Crystal; Space group; Case; Method; Remark; Result
Li6Ca12Nb2O19 (lithium calcium niobium oxide); P-3m1; F-on-O substitution; ML-hybrid DFT (HSE06); further charges may be stable; transition level above valence band (0/-1) 1.96 eV
Al31InN16As16; C2; (31-1) surface; ML-DFT (r2SCAN); -; surface energy 1.32 J/m2
BaZnF4; Cmcm; (100) surface, from the bulk band edges; ML-hybrid DFT (HSE06); -; ionization energy 7.56 eV
DyVO4; I41/a; -; ML-DFT (r2SCAN); -; hole mass 3.05 m_e
interface between Os3Ni and HfO2; -; -; ML-DFT (r2SCAN); "a learned potential made the glass; this method failed a lab check"; effective work function 4.39 eV
AuRh8Pd3Y3La; Pmmm; -; ML-DFT (r2SCAN); -; phonon-limited resistivity at 300 K 27.0 μΩ cm
Al; Fm-3m; dilute Si solute; ML-DFT (r2SCAN); -; heat of solution from its element 0.66 eV
Sr4Nb2O9; P63/m; N on O's site, in the growth that favours it most; ML-r²SCAN with HSE06 band edges; further charges may be stable; formation energy with Fermi level in mid gap 1.67 eV
calcium scandium oxide (CaSc2O4); P-3; (0001) surface; ML-DFT (r2SCAN); -; ionization energy 4.96 eV
intermetallic VPd2Pt6; C2/m; -; ML-DFT (r2SCAN); -; predicted band gap 0.00 eV
interface of InAs1−xSbx (x = 0.125) with In0.125Al0.375Ga0.5Sb grown on InAs0.625P0.375(001); -; -; ML-HSE06 + spin-orbit coupling; this method failed a lab check; hole barrier from the first layer into the second -0.39 eV
RhAlO4; I41md; neutral Rh vacancy, Rh-rich; ML-DFT (r2SCAN); -; defect formation energy 6.91 eV
AlLiTeSe; P21/c; -; ML-r²SCAN+rVV10; -; bulk modulus 26.3 GPa
Sc2AlO5 (scandium aluminum oxide); Pna21; -; ML-r²SCAN+U; -; hole mass 6.7 m_e
BiPaS4 (bismuth protactinium sulfide); C2/m; (20-1) surface; ML-r²SCAN+rVV10; -; ionization energy 6.30 eV
amorphous As10Se84Te6; -; -; ML-r²SCAN+rVV10; a learned potential made the glass; Young's modulus 12.6 GPa
orthorhombic potassium metaaluminate; -; Zn-on-Al substitution; an ML model of the study of a defect (r²SCAN, against HSE06's band edges, with one trapped carrier's self-interaction removed); further charges may be stable; defect's formation energy in mid-gap, under the growth that favours it 0.22 eV
amorphous gallium-sulfur (66 at.% Ga and 34 at.% S); -; -; ML-r²SCAN with HSE06's shift; "a learned potential made the glass; this method failed a lab check"; predicted Tauc gap 1.12 eV
CoLa7Sb24S48; P1; -; ML-r²SCAN+rVV10; -; shear modulus 14.6 GPa
a-Ge29.6Sc5.6O58.9N5.8; -; -; an ML model of a learned potential; -; density 3.58 g/cm³
SnZrBa2Ge2O10; Pna21; -; ML-hybrid DFT (HSE06); -; static permittivity 12.5
CsDyMo2O8 (cesium dysprosium molybdenum oxide); P2/c; -; ML-DFT (r2SCAN); -; hole mass 4.3 m_e
ZrO2 (111) (baddeleyite structure)/Zr (0001) interface; -; -; ML-r²SCAN+rVV10 with HSE06 band edges; -; electron barrier 0.90 eV
ZrB12 on Si(001), with segregated Sn; -; -; ML-DFT (r2SCAN); -; interface energy 1.44 J/m²
interface between BiBe and Al2O3; -; -; ML-DFT (r2SCAN); a learned potential made the glass; unrelaxed work of separation 1.08 J/m²
amorphous B71Zn22Al7 oxide; -; -; ML-r²SCAN+rVV10; a learned potential made the glass; density 2.76 g/cm³
amorphous La40Nb37Ta23 oxide; -; -; ML-r²SCAN+rVV10; a learned potential made the glass; Young's modulus 78 GPa
IrSbSe; P213; N-on-Se substitution; ML-hybrid DFT (HSE06); further charges may be stable; transition level above valence band (0/-1) 0.74 eV
MoSi2 (110) contact to 1L-α-In2Se3 (tetrahedral In down); -; -; ML-r²SCAN+rVV10; -; unrelaxed work of separation 1.41 J/m²
KCd6LaTe8; P-3m1; -; ML-DFT (r2SCAN); -; electronic permittivity by r2SCAN 6.86
a-SiC11.857N1.429 (density 2.314 g/cm³); -; -; ML-r²SCAN+rVV10; a learned potential made the glass; Young's modulus 246 GPa
a-SiCN:H (22 at.% Si, 21 at.% C, 10 at.% N and 47 at.% H, density 1.844 g/cm³); -; -; ML-r²SCAN+rVV10; a learned potential made the glass; Young's modulus 73 GPa